Surrogate-model predictions (not calculations):

Crystal  Symmetry  Method  Incompressibility [GPa]
K2ZrO4  Pbam, no. 55  ML-r²SCAN+rVV10  67
La5Ga5Sn  P-6m2, no. 187  ML-r²SCAN  58
VSb2Te4  R-3m, no. 166  ML-r²SCAN+rVV10  32.8
Ta2Nb6W  I4/mmm, no. 139  ML-r²SCAN  193